These calculated values have been blurred a little, so none is exact.

The table lists the approximate r2SCAN+rVV10 ideal work of separation (unrelaxed) for HfSe<sub>2</sub> monolayer in contact with ZrSiSe as about 0.07 J/m^2.
Approximate r2SCAN+rVV10 with HSE06 band edges predicts the conduction band step from MoSi<sub>2</sub>N<sub>4</sub> to ZrNI for ZrNI/MoSi<sub>2</sub>N<sub>4</sub> bilayer to be -0.65 eV.
In the approximate DFT (r2SCAN) description of crystalline HfTaC<sub>2</sub> in contact with a-ZrO<sub>2</sub> (remark: a learned potential made the glass), the work of separation W<sub>sep</sub> without relaxation is 2.02 J/m^2.
With approximate r2SCAN+rVV10 with HSE06 band edges, the conduction band step from HfNI to MgAl<sub>2</sub>Se<sub>4</sub> for MgAl<sub>2</sub>Se<sub>4</sub>/HfNI bilayer is about 0.37 eV.
The substitutional impurity energy in the third atomic plane of silicon, referenced to the principal interface site that approximate hybrid DFT (HSE06) assigns to the Si<sub>0.5</sub>Ge<sub>0.5</sub>/Si(111) heterostructure with an interfacial Ge or Si atom replaced by Se (2D concentration of 1.95×10¹⁴ atoms per cm²) (remark: the alloy is an ordered stand-in) is about 0.0 eV.
We consider the Mg<sub>Hf</sub>–Sn<sub>Hf</sub> pair in baddeleyite-type hafnium oxide, for which the approximate hybrid DFT (HSE06) association energy (neutral defects, positive if bound) is about 0.4 eV.
Approximate r2SCAN+rVV10 with HSE06 band edges predicts the conduction band step from PtS<sub>2</sub> to WSeS for WSeS/PtS<sub>2</sub> bilayer to be about 0.45 eV.
Evaluating the valence band step from Ba<sub>2</sub>ZrS<sub>4</sub> to SrZnF<sub>4</sub> for the SrZnF<sub>4</sub>(112)/Ba<sub>2</sub>ZrS<sub>4</sub>(110) heterointerface with approximate r2SCAN+rVV10 with HSE06 band edges gives -4.82 eV.
For the (+2/+1) charge transition level above the VBM for the Al<sub>Si</sub>–Si<sub>i</sub> pair in c-silicon (remark: Al_Si–Si_i(+2) has rearranged away from the named sites; Al_Si–Si_i(+1) has rearranged away from the named sites), the approximate hybrid DFT (HSE06) value is about 0.17 eV.
Result for the diamond(001)/LaZn interface (remark: this method failed its lab check), approximate r2SCAN with HSE06 band edges level, barrier height Φ<sub>Bn</sub>: about 5.07 eV.
As for the C<sub>O</sub>–N<sub>O</sub> pair in monoclinic zirconia (remark: a level of C_O–N_O may be missing), the association energy (C<sub>O</sub><sup>••</sup> + N<sub>O</sub>′ ⇌ (C<sub>O</sub>–N<sub>O</sub>)<sup>•</sup>, positive if bound) with approximate hybrid DFT (HSE06) comes out at about 2.85 eV.
Within the approximate r2SCAN+rVV10 approximation, the interface separation energy for P-3m1 Sb2Te(0001) on Pm-3m TbMg(110) takes the value about 1.49 J/m^2.
Estimated relative energy of the most stable configuration found at 2.95 Å separation (q = 0, closest pair set to zero) for Al on C's site next to As on C's site in C (Fd-3m) (approximate DFT (r2SCAN)): -1.64 eV.
Estimated association energy (Vac<sub>O</sub><sup>••</sup> + H<sub>i</sub><sup>•</sup> ⇌ (Vac<sub>O</sub>–H<sub>i</sub>)<sup>•••</sup>, positive if bound) for the Vac<sub>O</sub>–H<sub>i</sub> pair in B4 zinc oxide (approximate DFT (r2SCAN)): about -0.64 eV.
The approximate r2SCAN+rVV10 with HSE06 band edges value of the valence band step from BiOCl to GaSe for BiOCl on GaSe (remark: this method failed a lab check: barrier for holes) is 1.6 eV.
Based on approximate hybrid DFT (HSE06), the migration barrier for 3D diffusion for diffusion of Ga-site Hf via Ga vacancies in gallium phosphide (No. 216, zinc-blende, 2- charge state) is estimated at about 2.2 eV.
Note that the approximate hybrid DFT (HSE06) (−3/−4) charge transition level below the CBM for a Vac<sub>Si</sub> center in alpha-quartz silica (remark: v_Si(-3) may not be converged; v_Si(-4) may not be converged) is about 2.55 eV.
The approximate hybrid DFT (HSE06) functional places the migration barrier height along [0 0 1] for Al migration by the vacancy mechanism in HfO2 (P21/c, monoclinic, on Hf's site, paired with a vacancy of Hf, charge -5) (remark: The guest and the vacancy have formal charges of one sign, so they may repel, and be kept together only by the definition) at 1.73 eV.
